Properties predicted by machine learning for real and hypothetical materials.

Crystal; Theory; Remark; Electron Schottky barrier [eV]
interface between IrGe and H-terminated diamond(111); ML-r²SCAN with HSE06 band edges; this method failed a lab check; 4.85